Learned estimates of DFT results for materials that may not exist (not simulated directly):

According to ML-DD-RSH-CAM, a vacancy on the arsenic sublattice (V_As) in tetragonal BeZnGe2As4 (I-4) (remark: further charges may be stable) has a (1+/0) level relative to the valence band maximum of 0.18 eV.
According to ML-HSE06, a scandium interstitial (Sc_i) in rhombohedral Tl3ScO6 (R-3) (remark: further charges may be stable) has a (1+/0) level relative to the valence band maximum of 1.65 eV.
At the ML-r2SCAN with HSE06 band edges level, nitrogen at the oxygen position (N_O) in monoclinic Li2S5O16 (C2/c) (remark: further charges may be stable) shows a (1+/0) level relative to the valence band maximum of 0.66 eV.
At the ML-HSE06 level, an oxygen interstitial (O_i) in orthorhombic Y3Al5O12 (Pmna) (remark: further charges may be stable) shows a (1+/0) level relative to the valence band maximum of 0.96 eV.
According to ML-r2SCAN with HSE06 band edges, promethium at the zinc position (Pm_Zn) in orthorhombic Zn3BeO4 (Pmn21) (remark: further charges may be stable; 4f levels left out) has a (1+/0) level relative to the valence band maximum of 3.46 eV.
According to ML-DD-RSH-CAM, Se vacancy in SrSe (Fm-3m) (remark: further charges may be stable) has a (1+/0) level relative to the valence band maximum of 2.99 eV.
At the ML-HSE06 level, hydrogen in an interstitial position (H_i) in triclinic AlZn2CuSi4Te5Se7 (P-1) (remark: further charges may be stable) shows a (1+/0) level relative to the valence band maximum of 0.89 eV.
According to ML-HSE06, a vacancy on the oxygen sublattice (V_O) in rhombohedral SmOF (R-3m) (remark: further charges may be stable; 4f levels left out) has a (1+/0) level relative to the valence band maximum of 4.69 eV.
At the ML-HSE06 level, a vacancy on the tin sublattice (V_Sn) in orthorhombic Tl2SnO3 (Cmcm) (remark: further charges may be stable) shows a (1+/0) level relative to the valence band maximum of 0.51 eV.
According to ML-r2SCAN with HSE06 band edges, sulfur at the bismuth position (S_Bi) in trigonal BiFeTeO6 (P312) (remark: further charges may be stable) has a (1+/0) level relative to the valence band maximum of 1.76 eV.
According to ML-HSE06, S on As's site in RbBaAs (F-43m) (remark: further charges may be stable) has a (1+/0) level relative to the valence band maximum of 1.51 eV.
At the ML-r2SCAN+rVV10 with HSE06 band edges level, a tellurium interstitial (Te_i) in orthorhombic ordered BiTe0.5S2.5 (Pmmn) (remark: further charges may be stable) shows a (1+/0) level relative to the valence band maximum of 1.09 eV.
According to ML-HSE06, zirconium at the scandium position (Zr_Sc) in orthorhombic SrSc2O4 (Pnma) (remark: further charges may be stable) has a (1+/0) level relative to the valence band maximum of 4.94 eV.
At the ML-r2SCAN with HSE06 band edges level, tungsten at the tantalum position (W_Ta) in monoclinic ordered Cs0.125Na0.875TaO3 (C2/m) (remark: further charges may be stable) shows a (1+/0) level relative to the valence band maximum of 3.58 eV.
At the ML-r2SCAN with HSE06 band edges level, Sc on Al's site in Y3AlO6 (Cmc21) (remark: further charges may be stable) shows a (1+/0) level relative to the valence band maximum of 0.66 eV.
At the ML-r2SCAN with HSE06 band edges level, interstitial N in InGaN2 (I-42d) (remark: further charges may be stable) shows a (1+/0) level relative to the valence band maximum of 1.48 eV.
At the ML-HSE06 level, a tellurium antisite on the cesium site (Te_Cs) in orthorhombic CsYHgTe3 (Cmcm) (remark: further charges may be stable) shows a (1+/0) level relative to the valence band maximum of 0.52 eV.
At the ML-DD-RSH-CAM level, In on Sc's site in BeSc2S4 (Fd-3m) (remark: further charges may be stable) shows a (1+/0) level relative to the valence band maximum of 0.21 eV.
At the ML-HSE06 level, Mn on Si's site in SiS2 (P21/c) (remark: further charges may be stable) shows a (1+/0) level relative to the valence band maximum of 0.26 eV.
At the ML-r2SCAN with HSE06 band edges level, arsenic at the germanium position (As_Ge) in monoclinic TlAlGeS3 (P21/m) (remark: further charges may be stable) shows a (1+/0) level relative to the valence band maximum of 0.57 eV.
At the ML-r2SCAN+rVV10 with HSE06 band edges level, gadolinium at the barium position (Gd_Ba) in orthorhombic BaHgO2 (Pmc21) (remark: further charges may be stable; 4f levels left out) shows a (1+/0) level relative to the valence band maximum of 2.50 eV.
At the ML-r2SCAN with HSE06 band edges level, O vacancy in BaCaSiO4 (Pnma) (remark: further charges may be stable) shows a (1+/0) level relative to the valence band maximum of 3.28 eV.
According to ML-r2SCAN+rVV10 with HSE06 band edges, sulfur at the arsenic position (S_As) in orthorhombic As2O5 (Pmmn) (remark: further charges may be stable) has a (1+/0) level relative to the valence band maximum of 3.01 eV.
According to ML-r2SCAN+rVV10 with HSE06 band edges, indium at the sulfur position (In_S) in rhombohedral RbYS2 (R-3m) (remark: further charges may be stable) has a (1+/0) level relative to the valence band maximum of 1.92 eV.